Machine-learning estimates for possibly hypothetical materials (not first-principles results)

At the ML-r²SCAN+rVV10 level, monoclinic Nb2O5 (100) with a half-Heusler YPtSb (110) overlayer (remark: this method failed a lab check) shows an ideal work of separation of 1.21 J m⁻².